Properties predicted by machine learning for known or invented materials (not calculations):

| Crystal | Space group | Functional | Result |
|---|---|---|---|
| Al3Ba9Ga6La2Y27 | Immm, orthorhombic | ML-r2SCAN meta-GGA | interband imaginary permittivity ε″ at 1 eV 33.3 |
| CaRhSnZn | C2, monoclinic | ML-r2SCAN meta-GGA | plasmonic quality factor −ε1/ε2 at 633 nm 0.32 |